According to ML-r²SCAN+U, AlSm₂O₆ [C2/c] has an E_form of -3.07 eV/atom.

According to ML-r²SCAN+rVV10, indium dichloride (InCl₂) [I4/mmm] has an effective mass (holes) of 1.76 m₀.

According to ML-r²SCAN+rVV10, Y8GeSb4Se3 [R-3m] has an estimated energy band gap of 0.00 eV.

According to ML-r2SCAN, dilute-limit La incorporation in elemental tin (Sn) [I4₁/amd] has an E_sol relative to the pure solute element of -1.61 eV.

According to ML-r²SCAN+rVV10 with HSE06 band edges, substitutional As on the Te site in gallium monotelluride (GaTe) [P6₃/mmc] (remark: further charges may be stable) has an acceptor ionization energy (0/-) of 0.01 eV.

According to ML-r²SCAN+rVV10, hexagonal LaGa₂(0001)/orthorhombic SrSn(111) (remark: this method failed a lab check) has a work per unit area to separate the interface into two free surfaces of 1.69 J/m^2.

At the ML-r²SCAN+rVV10 level, UMg₂Li₃Se₆ [C2/m] shows a lattice contribution to the thermal conductivity at 300 K (directional average, single isotope per element, r2SCAN + BTE) of 2.03 W/m-K.

At the ML-r²SCAN+rVV10 with HSE06 band edges level, Pmmn Cu3Al(100) on P63/mmc MoS2(0001) (remark: this method failed a lab check) shows a barrier height Φ_Bn of 0.52 eV.

At the ML-r2SCAN level, Sn₂Pt₂Y [C2] shows a K_0 of 114 GPa.

According to ML-RPBE, the (0001) surface plane of Al₈CaSr₂RaO₁₆ [P3̄1m] has an adsorption energy of CO calculated with the RPBE functional of -0.32 eV.

According to ML-HSE06 with spin–orbit coupling, a CdSe/HgSe heterostructure (substrate: InP(001)) (remark: this method failed a lab check) has a valence band offset E_v(CdSe) − E_v(HgSe) of -0.50 eV.

At the ML-r2SCAN level, the Si(110)/ScZn₁₂ interface, with interfacial H shows a γ_int of 0.85 J/m^2.

According to ML-r²SCAN with HSE06 band edges, the B self-interstitial in calcium tetraborate (CaB₄O₇) [Pmn2₁] (growth conditions most conducive to defect formation) (remark: further charges may be stable) has a formation energy for E_F in the middle of the band gap of 5.10 eV.

At the ML-r²SCAN+rVV10 with HSE06 band edges level, monolayer GaTe contacted by TaN(100) (remark: this method failed a lab check) shows a barrier height Φ_Bn of 0.47 eV.

According to ML-r2SCAN, the (010) surface plane of MoV₂Bi₂Rb₂O₁₂ [Pccm] has an ionization energy of 5.73 eV.

At the ML-r²SCAN+rVV10 level, bilayer NbRh2Te3 (remark: this method failed a lab check) shows an energy per unit area required to separate the layers of 0.394 J/m^2.

According to ML-r²SCAN+rVV10 with HSE06 band edges, monolayer SnS contacted by Zn(0001) (remark: this method failed a lab check) has a barrier height Φ_Bn of 0.89 eV.

At the ML-r²SCAN+rVV10 level, TlHgNp₂ [Fm3̄m] shows a shear modulus G of 24.7 GPa.

At the ML-r²SCAN+rVV10 level, Ir₃NiB₃ [R3̄] shows an estimated energy band gap of 0.00 eV.

According to ML-r2SCAN, TaZr₁₄Sc [Amm2] has an E_form of 0.08 eV/atom.

At the ML-r²SCAN+D3 level, amorphous Al22S14Te47Se17 (remark: a learned potential made the glass) shows an energy of formation of -0.35 eV/atom.

At the ML-r2SCAN level, amorphous SiN:H (88 at.% Si, 6 at.% N and 6 at.% H, ρ = 2.251 g/cm³) (remark: a learned potential made the glass) shows a static relative permittivity of 15.8.

At the ML-r²SCAN with HSE06 band edges level, substitutional N on the Se site in Ba₂B₄Se₁₃ [P2₁/c] (growth conditions most conducive to defect formation) (remark: further charges may be stable) shows a formation energy for E_F in the middle of the band gap of 2.72 eV.

At the ML-r2SCAN level, ZnNi₁₄Ti [P4/mmm] shows an estimated energy band gap of 0.00 eV.

According to ML-r2SCAN, TaNbPS₂ [Pnma] has an estimated energy band gap of 0.00 eV.

According to ML-r2SCAN, ReTh₃C₄ [Pmmm] has a ħω_p of 3.20 eV.

At the ML-r2SCAN level, AlY₂Ti₂ [Cmmm] shows an estimated energy band gap of 0.00 eV.

According to ML-r²SCAN+rVV10, C6H5O4N3 [P-1] has an estimated energy band gap of 2.39 eV.

At the ML-HSE06 with spin–orbit coupling level, an In₀.₇₅Ga₀.₂₅As₀.₈₇₅Sb₀.₁₂₅/InAs heterostructure (substrate: InAs(001)) (remark: this method failed a lab check) shows a valence band offset E_v(In₀.₇₅Ga₀.₂₅As₀.₈₇₅Sb₀.₁₂₅) − E_v(InAs) of 0.16 eV.

At the ML-HSE06 level, the (112) surface of Zn2Cd3SnTe6Se [I-42m] (from the bulk band edges) shows an ionization energy of 5.73 eV.

At the ML-HSE06 level, Mg₄Ga₈Si₃SnP₁₆ [Cmmm] shows an E_form of -0.43 eV/atom.

At the ML-r²SCAN+D4 level, germanous oxide (GeO) [Pnma] shows a lattice contribution to the thermal conductivity at 300 K (directional average, single isotope per element, r2SCAN + BTE) of 10.6 W/m-K.